Estimates, from a fitted model

Table. ML-estimated formation enthalpy per atom [eV/atom].
Rb(CuTe)2, -0.51
Pr2VCrSeO6, -2.91
trigonal AsF2 (No. 164), -1.82
Ni13Rh, -0.02
Sc2Mo2O7, -2.85
trigonal ordered Cs1.5Li0.5MoO4 (No. 164), -2.25
GaH3 (gallium(III) hydride), 0.17
Rb6Ni2O5, -1.33